Estimates for ideal, clean interfaces

MnPd(001) [P4/mmm]/Ba2PCl(10-14) [R-3m] interface by estimated r2SCAN+rVV10 (remark: this method failed a lab check: work of separation) => work of separation 1.2 J/m²
Cr3C2(001) [Pnma]/Cu3NbSe4(100) [P-43m] interface by estimated r2SCAN+rVV10 (remark: this method failed a lab check: work of separation) => work of separation 1.8 J/m²
LaRhO3(001) [Pnma]/Sb2Se3(101) [Pnma] interface by estimated r2SCAN+rVV10 => work of separation 0.8 J/m²
Hf3Si2(110) [P4/mbm]/Pd2Si(11-21) [P-62m] interface by estimated r2SCAN+rVV10 => work of separation 3.9 J/m²
Pb2OClF(001) [Cmme]/TiO2(110) [P42/mnm] interface by estimated r2SCAN+rVV10 => work of separation 0.8 J/m²
YIr2(110) [Fd-3m]/Y3TaO7(100) [C2221] interface by estimated r2SCAN+rVV10 (remark: this method failed a lab check: work of separation) => work of separation 2.4 J/m²
RuAl(100) [Pm-3m]/Y5Ge3(10-10) [P63/mcm] interface by estimated r2SCAN+rVV10 => work of separation 4.4 J/m²
film of La(001) on W-terminated tungsten carbide-type WC(0001) by estimated r2SCAN+rVV10 (remark: this method has passed no lab check, and failed one on pairs that react) => work of separation 2.7 J/m²